Rough figures, taken from calculations and perturbed at random

At the approximate HSE06 level, C on O's site next to C on O's site in alpha-Al2O3 (R-3c) (remark: C_O–C_O(+4) may not be converged; the host may rearrange around C_O–C_O(+4); a level of C_O–C_O may be missing) shows a binding energy (positive if they attract) (C_O(+2) + C_O(+2) → C_O–C_O(+4)) of 3.4 eV.
According to approximate HSE06, the O–H complex (O<sub>As</sub>–H<sub>i</sub>) in aluminum arsenide (AlAs) has a binding energy (positive if they attract) (Fermi level at the conduction band's bottom) of 0.28 eV.
At the approximate HSE06 level, the Al–vacancy complex (Al<sub>Ga</sub>–Va<sub>N</sub>) in gallium nitride (GaN) shows a binding energy (positive if they attract) (Fermi level at the conduction band's bottom) of -0.15 eV.
According to approximate HSE06, the Al–vacancy complex (Al<sub>Si</sub>–Va<sub>Si</sub>) in Si has a binding energy (positive if they attract) (Al_Si(-1) + v_Si(0) → Al_Si–v_Si(-1)) of 1.24 eV.
According to approximate HSE06, Sb on Ge's site next to interstitial F in diamond-cubic Ge (Fd-3m) has a binding energy (positive if they attract) (Sb_Ge(+1) + F_i(-1) → Sb_Ge–F_i(0)) of 0.06 eV.
According to approximate HSE06, Sr on Zr's site next to interstitial H in monoclinic ZrO2 (P21/c) (remark: the host may rearrange around Sr_Zr–H_i(+1); the host may rearrange around Sr_Zr(0)) has a binding energy (positive if they attract) (Sr_Zr(0) + H_i(+1) → Sr_Zr–H_i(+1)) of 0.18 eV.
According to approximate HSE06, the Ca–Cl complex (Ca<sub>Ga</sub>–Cl<sub>O</sub>) in monoclinic Ga<sub>2</sub>O<sub>3</sub> has a binding energy (positive if they attract) (Ca_Ga(0) + Cl_O(+1) → Ca_Ga–Cl_O(+1)) of 0.09 eV.
At the approximate HSE06 level, the Ba–Zr complex (Ba<sub>Hf</sub>–Zr<sub>Hf</sub>) in monoclinic HfO<sub>2</sub> (No. 14) (remark: the host may rearrange around Ba_Hf–Zr_Hf(0); the host may rearrange around Ba_Hf(0)) shows a binding energy (positive if they attract) (Ba_Hf(0) + Zr_Hf(0) → Ba_Hf–Zr_Hf(0)) of 0.23 eV.
At the approximate HSE06 level, the B–P complex (B<sub>Si</sub>–P<sub>Ge</sub>) in zinc blende SiGe (No. 216) (alloy in an ordered configuration) (remark: B_Si–P_Ge(0) can rearrange into a lower defect; B_Si(-1) can rearrange into a lower defect) shows a binding energy (positive if they attract) (Fermi level at the conduction band's bottom) of 0.48 eV.
At the approximate HSE06 level, the Al–Y complex (Al<sub>Si</sub>–Y<sub>Zr</sub>) in zircon-type ZrSiO<sub>4</sub> shows a binding energy (positive if they attract) (Al_Si(-1) + Y_Zr(-1) → Al_Si–Y_Zr(-2)) of -0.33 eV.
At the approximate HSE06 level, Ag on Cd's site next to As on Te's site in zinc-blende CdTe (F-43m) shows a binding energy (positive if they attract) (Fermi level at the conduction band's bottom) of -0.76 eV.
At the approximate HSE06 level, the N–Sc complex (N<sub>O</sub>–Sc<sub>Hf</sub>) in hafnium zirconium oxide (HfZrO<sub>4</sub>) (No. 7) (alloy in an ordered configuration) shows a binding energy (positive if they attract) (N_O(+2) + Sc_Hf(-1) → N_O–Sc_Hf(+1)) of 0.41 eV.
According to approximate HSE06, the Mg–Mg complex (Mg<sub>Sc</sub>–Mg<sub>Sc</sub>) in cubic Sc<sub>2</sub>O<sub>3</sub> (No. 206) has a binding energy (positive if they attract) (between neutral defects) of 0.72 eV.
According to approximate HSE06, the Cd–P complex (Cd<sub>In</sub>–P<sub>In</sub>) in indium phosphide (InP) has a binding energy (positive if they attract) (Cd_In(-1) + P_In(+1) → Cd_In–P_In(0)) of 0.68 eV.
At the approximate HSE06 level, the C–Ga complex (C<sub>As</sub>–Ga<sub>As</sub>) in gallium arsenide (GaAs) shows a binding energy (positive if they attract) (C_As(-1) + Ga_As(-2) → C_As–Ga_As(-3)) of -0.52 eV.
At the approximate HSE06 level, Ga on Al's site next to Ge on Al's site in wurtzite AlN (P63mc) shows a binding energy (positive if they attract) (Fermi level at mid-gap) of 0.15 eV.
According to approximate HSE06, the H–H complex (H<sub>i</sub>–H<sub>i</sub>) in zinc oxide (ZnO) has a binding energy (positive if they attract) (between neutral defects) of -0.12 eV.
According to approximate HSE06, the Al–Nb complex (Al<sub>Ti</sub>–Nb<sub>Ti</sub>) in anatase (TiO<sub>2</sub>) has a binding energy (positive if they attract) (Al_Ti(0) + Nb_Ti(+1) → Al_Ti–Nb_Ti(+1)) of 0.07 eV.
According to approximate HSE06, Al on Si's site next to Ge on Si's site in β-Si3N4 (P63/m) (remark: Al_Si–Ge_Si(-3) has rearranged away from the named sites; some electrons of Al_Si–Ge_Si(-3) may be the host's own) has a binding energy (positive if they attract) (Al_Si(-1) + Ge_Si(-2) → Al_Si–Ge_Si(-3)) of -0.68 eV.
According to approximate HSE06, the Hf–Mg complex (Hf<sub>Si</sub>–Mg<sub>Si</sub>) in α-quartz SiO<sub>2</sub> (No. 154) has a binding energy (positive if they attract) (Hf_Si(0) + Mg_Si(-1) → Hf_Si–Mg_Si(-1)) of 0.31 eV.
At the approximate HSE06 level, Mg on Si's site next to a vacancy of C in 4H-SiC (P63mc) shows a binding energy (positive if they attract) (Mg_Si(-1) + v_C(+2) → Mg_Si–v_C(+1)) of 2.66 eV.
At the approximate HSE06 level, Al on B's site next to Be on B's site in h-BN (P63/mmc) shows a binding energy (positive if they attract) (Al_B(0) + Be_B(-1) → Al_B–Be_B(-1)) of 0.02 eV.
According to approximate HSE06, Si on Hf's site next to Y on Hf's site in HfSiO4 (I41/amd) has a binding energy (positive if they attract) (Si_Hf(0) + Y_Hf(-1) → Si_Hf–Y_Hf(-1)) of -0.18 eV.
At the approximate HSE06 level, O on S's site next to a vacancy of W in 2H-WS2 (P63/mmc) shows a binding energy (positive if they attract) (O_S(0) + v_W(0) → O_S–v_W(0)) of 0.31 eV.
At the approximate HSE06 level, the Be–vacancy complex (Be<sub>Ga</sub>–Va<sub>Sb</sub>) in gallium antimonide (GaSb) (remark: v_Sb can rearrange into a lower defect) shows a binding energy (positive if they attract) (between neutral defects) of 0.82 eV.
According to approximate HSE06, the Cl–H complex (Cl<sub>Se</sub>–H<sub>i</sub>) in 2H-WSe<sub>2</sub> (No. 194) has a binding energy (positive if they attract) (Fermi level at the valence band's top) of -0.69 eV.
According to approximate HSE06, the Al–O complex (Al<sub>La</sub>–O<sub>i</sub>) in hexagonal La<sub>2</sub>O<sub>3</sub> (No. 164) (remark: the host may rearrange around Al_La–O_i(+2); the host may rearrange around O_i(+2)) has a binding energy (positive if they attract) (Fermi level at the host's own trapped hole's level) of 0.46 eV.
At the approximate HSE06 level, Ti on Mg's site next to a vacancy of Mg in MgO (Fm-3m) shows a binding energy (positive if they attract) (Ti_Mg(+2) + v_Mg(-2) → Ti_Mg–v_Mg(0)) of 2.14 eV.